Machine-learning estimates for materials that may not exist:

ML-r²SCAN, against HSE06's band edges predicts that a substitutional iron impurity at the germanium site in Ti3GeO8 [Immm, no. 71] has a trap depth of the deepest defect level, relative to the nearest band edge of 1.1 eV. ML-r²SCAN, against HSE06's band edges predicts that a substitutional boron impurity at the silicon site in SiC [F-43m, no. 216] has a trap depth of the deepest defect level, relative to the nearest band edge of 0.43 eV. ML-r²SCAN, against HSE06's band edges gives hydrogen in an interstitial position in SnTiO4 (tin titanium oxide) [I41md, no. 109] a trap depth of the deepest defect level, relative to the nearest band edge of 0.36 eV. ML-r²SCAN+rVV10, against HSE06's band edges predicts that fluorine in an interstitial position in Li2GeTe2S [Cmc21, no. 36] has a trap depth of the deepest defect level, relative to the nearest band edge of 0.6 eV. ML-r²SCAN+rVV10, against HSE06's band edges predicts that palladium in an interstitial position in Bi2OS2 [P4/nmm, no. 129] has a trap depth of the deepest defect level, relative to the nearest band edge of 0.39 eV. ML-r²SCAN, against HSE06's band edges predicts that a substitutional phosphorus impurity at the selenium site in Bi3(Se2O5)(SeO3)3F [P21, no. 4] has a trap depth of the deepest defect level, relative to the nearest band edge of 1.8 eV. ML-r²SCAN+rVV10, against HSE06's band edges predicts that a substitutional phosphorus impurity at the sulfur site in Mg9W12(OH)2S24Cl16 [P3, no. 143] has a trap depth of the deepest defect level, relative to the nearest band edge of 0.7 eV. ML-r²SCAN+rVV10, against HSE06's band edges predicts that interstitial Cu in InSiAs [Imm2] has a trap depth of the deepest defect level, relative to the nearest band edge of 0.20 eV. ML-r²SCAN, against HSE06's band edges gives a substitutional vanadium impurity at the gallium site in ordered In0.25Ga0.75P [P-43m, no. 215] a trap depth of the deepest defect level, relative to the nearest band edge of 0.48 eV. ML-r²SCAN, against HSE06's band edges predicts that aluminum in an interstitial position in CaY2O4 (calcium yttrium oxide) [Fd-3m, no. 227] has a trap depth of the deepest defect level, relative to the nearest band edge of 1.5 eV. ML-r²SCAN, against HSE06's band edges predicts that a substitutional platinum impurity at the boron site in B4C [Cm, no. 8] has a trap depth of the deepest defect level, relative to the nearest band edge of 1.7 eV. ML-r²SCAN, against HSE06's band edges predicts that magnesium on the calcium site in Ca2MgO3 (calcium magnesium oxide) [P-3m1, no. 164] has a trap depth of the deepest defect level, relative to the nearest band edge of 0.7 eV. ML-r²SCAN+rVV10, against HSE06's band edges gives nitrogen in an interstitial position in LiBiI4 (lithium bismuth iodide) [P4122, no. 91] a trap depth of the deepest defect level, relative to the nearest band edge of 1.3 eV. ML-r²SCAN, against HSE06's band edges predicts that a substitutional phosphorus impurity at the oxygen site in Er2MgO4 (erbium magnesium oxide) [Pnma, no. 62] (remark: 4f levels left out) has a trap depth of the deepest defect level, relative to the nearest band edge of 2.5 eV. ML-r²SCAN, against HSE06's band edges gives scandium in an interstitial position in Cu2Be13Te14 (copper beryllium telluride) [Pm, no. 6] a trap depth of the deepest defect level, relative to the nearest band edge of 0.5 eV. ML-r²SCAN, against HSE06's band edges gives interstitial H in LuTa3O9 [P21/m] a trap depth of the deepest defect level, relative to the nearest band edge of 0.5 eV. ML-r²SCAN, against HSE06's band edges gives interstitial F in BaO [Fm-3m] a trap depth of the deepest defect level, relative to the nearest band edge of 1.0 eV. ML-r²SCAN, against HSE06's band edges gives interstitial Br in SrCa2O3 [P-3m1] a trap depth of the deepest defect level, relative to the nearest band edge of 2.0 eV. ML-r²SCAN, against HSE06's band edges predicts that a substitutional aluminum impurity at the titanium site in SrPb2NdGaTi3O12 [P21, no. 4] (remark: 4f levels left out) has a trap depth of the deepest defect level, relative to the nearest band edge of 0.49 eV. ML-r²SCAN, against HSE06's band edges predicts that hydrogen in an interstitial position in Y7GaSi6O24 [P4/nmm, no. 129] has a trap depth of the deepest defect level, relative to the nearest band edge of 2.0 eV. ML-r²SCAN+rVV10, against HSE06's band edges gives hydrogen in an interstitial position in NbS2Br2 [P-1, no. 2] a trap depth of the deepest defect level, relative to the nearest band edge of 1.0 eV. ML-r²SCAN+rVV10, against HSE06's band edges gives Li on Mg's site in Cs2Mg3Te4 [Ibam] a trap depth of the deepest defect level, relative to the nearest band edge of 0.8 eV. ML-r²SCAN, against HSE06's band edges gives a substitutional silver impurity at the tin site in CdSnAsP [Cc, no. 9] a trap depth of the deepest defect level, relative to the nearest band edge of 0.27 eV. ML-r²SCAN, against HSE06's band edges gives a substitutional manganese impurity at the gallium site in Ga2Se3 (gallium selenide) [Cc, no. 9] a trap depth of the deepest defect level, relative to the nearest band edge of 0.7 eV. ML-r²SCAN+rVV10, against HSE06's band edges gives a selenium vacancy in AcAgSe2 (actinium silver selenide) [P-421m, no. 113] a trap depth of the deepest defect level, relative to the nearest band edge of 0.7 eV. ML-r²SCAN+rVV10, against HSE06's band edges gives a substitutional oxygen impurity at the nitrogen site in GaAl2N3 (gallium aluminum nitride) [Cmc21, no. 36] a trap depth of the deepest defect level, relative to the nearest band edge of 0.7 eV. ML-r²SCAN, against HSE06's band edges predicts that Be on Al's site in ZnAlAsSe [R3m] has a trap depth of the deepest defect level, relative to the nearest band edge of 0.32 eV. ML-r²SCAN+rVV10, against HSE06's band edges predicts that a substitutional germanium impurity at the selenium site in GaSe (gallium selenide) [P-6m2, no. 187] has a trap depth of the deepest defect level, relative to the nearest band edge of 0.7 eV. ML-r²SCAN, against HSE06's band edges predicts that a substitutional scandium impurity at the hafnium site in Hf3N4 (hafnium nitride) [Pnma, no. 62] has a trap depth of the deepest defect level, relative to the nearest band edge of 0.21 eV. ML-r²SCAN+rVV10, against HSE06's band edges predicts that a native boron interstitial in Ag2InBTe2S2 [C2, no. 5] has a trap depth of the deepest defect level, relative to the nearest band edge of 0.6 eV. ML-r²SCAN, against HSE06's band edges predicts that Cu on Ga's site in GaTaO4 [Pnc2] has a trap depth of the deepest defect level, relative to the nearest band edge of 2.2 eV. ML-r²SCAN+rVV10, against HSE06's band edges gives a substitutional aluminum impurity at the magnesium site in MgBeSe2 (magnesium beryllium selenide) [P-4m2, no. 115] a trap depth of the deepest defect level, relative to the nearest band edge of 0.6 eV.